Ti4SrO9 (space group P4/n, no. 85), at 300 K by ML-DFT (r2SCAN) → tunnelling percent of conductivity 11
Cu8Zr2Sb2O19 (space group R-3, no. 148), at 300 K by ML-r²SCAN+rVV10 → tunnelling percent of conductivity 13
NbEuNaKO5 (space group P4/nmm, no. 129), at 300 K by ML-DFT (r2SCAN) → tunnelling percent of conductivity 12
Al2ZnF7 (space group C2/c, no. 15), at 300 K by ML-DFT (r2SCAN) → tunnelling percent of conductivity 19
Zn3BN3 (space group P21/c), at 300 K by ML-DFT (r2SCAN) → tunnelling percent of conductivity 15
In5P2N3 (space group Fm-3m, no. 225), at 300 K by ML-DFT (r2SCAN) → tunnelling percent of conductivity 14
BaCsSb (space group P-3, no. 147), at 300 K by ML-r²SCAN+rVV10 → tunnelling percent of conductivity 14
GdRbTe2O8 (space group P2/c, no. 13), at 300 K by ML-DFT (r2SCAN) → tunnelling percent of conductivity 13
ZrHf4Pb5O15 (space group R3c, no. 161), at 300 K by ML-DFT (r2SCAN) → tunnelling percent of conductivity 39
CuLiO2 (space group P-4m2, no. 115), at 300 K by ML-r²SCAN+U → tunnelling percent of conductivity 1
Nb4HfIn4Ba7O24 (space group R3m, no. 160), at 300 K by ML-DFT (r2SCAN) → tunnelling percent of conductivity 19
Sr2Pt3O8 (space group C2/m), at 300 K by ML-r²SCAN+U → tunnelling percent of conductivity 1
MnMgSe2 (space group R3m, no. 160), at 300 K by ML-r²SCAN+rVV10 → tunnelling percent of conductivity 1
CoHfAs2O8 (space group I-4m2, no. 119), at 300 K by ML-r²SCAN+U → tunnelling percent of conductivity 5
SrGe6N8 (space group Imm2, no. 44), at 300 K by ML-DFT (r2SCAN) → tunnelling percent of conductivity 8
CrW2Ge2Cs4 (space group Pc, no. 7), at 300 K by ML-r²SCAN+rVV10 → tunnelling percent of conductivity 19
Re4LiNa3Ba8O24 (space group P2_1/c, no. 14), at 300 K by ML-DFT (r2SCAN) → tunnelling percent of conductivity 36
AlAcBaS4 (space group P-1, no. 2), at 300 K by ML-DFT (r2SCAN) → tunnelling percent of conductivity 18
Hf2CsBr9 (space group I-43m, no. 217), at 300 K by ML-r²SCAN+rVV10 → tunnelling percent of conductivity 33
Mg2ZnBN3 (space group P63/mmc), at 300 K by ML-DFT (r2SCAN) → tunnelling percent of conductivity 1
Hf2Gd2O5Se2 (space group I4/mmm, no. 139), at 300 K by ML-DFT (r2SCAN) → tunnelling percent of conductivity 4
Rb3LaCe2Se6 (space group C2/m), at 300 K by ML-r²SCAN+rVV10 → tunnelling percent of conductivity 6
Y7As3Se6 (space group P-31m), at 300 K by ML-DFT (r2SCAN) → tunnelling percent of conductivity 5
CuSc3SiS7 (space group P6_3, no. 173), at 300 K by ML-DFT (r2SCAN) → tunnelling percent of conductivity 11